Approximate values: calculated results with some random noise added.

Evaluating the binding energy E_b (neutral defects, isolated defects minus complex) for In at the Zn position neighboring a H interstitial in zinc oxide with approximate HSE gives about -0.33 eV.
If approximate HSE is used for S at the As position neighboring Te at the As position in gallium arsenide (remark: the host may rearrange around S_As–Te_As(0)), the resulting binding energy E_b (neutral defects, isolated defects minus complex) is -0.11 eV.
For the binding energy E_b (neutral defects, isolated defects minus complex) of B on Si's site next to Ti on Si's site in beta-Si3N4 (P63/m), approximate HSE yields about 0.30 eV.
In approximate HSE, the binding energy E_b (neutral defects, isolated defects minus complex) associated with Bi on Si's site next to interstitial Si in diamond cubic Si (Fd-3m) is 0.26 eV.
With exchange and correlation described by approximate HSE, the binding energy E_b (neutral defects, isolated defects minus complex) for Sc at the Ga position neighboring a N interstitial in gallium nitride is 1.6 eV.
In this work, the binding energy E_b (neutral defects, isolated defects minus complex) for a vacancy neighboring an O interstitial in silicon at the approximate HSE level is 1.8 eV.
The binding energy E_b (neutral defects, isolated defects minus complex) that approximate HSE assigns to As on Ga's site next to Be on Ga's site in zinc-blende GaAs (F-43m) is 1.4 eV.
When C on O's site next to Zr on Al's site in α-Al2O3 (R-3c) is treated with approximate HSE, the binding energy E_b (neutral defects, isolated defects minus complex) is about 3.14 eV.
For Ga at the Si position neighboring Ge at the Si position in α-quartz silica, approximate HSE gives the binding energy E_b (neutral defects, isolated defects minus complex) as about -0.20 eV.
Modelling F at the O position neighboring N at the O position in c-indium oxide with approximate HSE, one finds that the binding energy E_b (neutral defects, isolated defects minus complex) is 1.2 eV.
Density functional theory with approximate HSE puts the binding energy E_b (neutral defects, isolated defects minus complex) for Al at the Hf position neighboring Zr at the Hf position in baddeleyite-type hafnium oxide at about 0.4 eV.
Here the binding energy E_b (neutral defects, isolated defects minus complex) for Be at the Ga position neighboring Si at the Ga position in CuAu-I ordered As2GaIn (P-4m2, No. 115, ordered arrangement of the alloy atoms) (remark: Be_Ga–Si_Ga(0) can rearrange into a lower defect) is given by approximate HSE as 0.62 eV.
System: N at the C position neighboring Sc at the Si position in 4H-silicon carbide (P63mc, No. 186); functional: approximate HSE; binding energy E_b (neutral defects, isolated defects minus complex): 3.64 eV.
Based on approximate HSE, the binding energy E_b (neutral defects, isolated defects minus complex) for F on O's site next to Ta on Hf's site in HfZrO4 (Pc, an ordered alloy) is estimated at about 0.2 eV.
Going by approximate HSE, the binding energy E_b (neutral defects, isolated defects minus complex) for Te at the As position neighboring a H interstitial in aluminum arsenide should be 2.2 eV.
Based on approximate HSE, the binding energy E_b (neutral defects, isolated defects minus complex) for a C interstitial neighboring a N interstitial in 4H-silicon carbide (remark: N_i can rearrange into a lower defect) is estimated at 3.8 eV.
Applied to Al at the Hf position neighboring a H interstitial in hafnium oxide (Pca21, No. 29), approximate HSE gives the binding energy E_b (neutral defects, isolated defects minus complex) as about 5.0 eV.
Our approximate HSE estimate of the binding energy E_b (neutral defects, isolated defects minus complex) for N on Te's site next to a vacancy of Te in ZnTe (F-43m) (remark: N_Te–v_Te can rearrange into a lower defect; v_Te can rearrange into a lower defect) is about 1.1 eV.
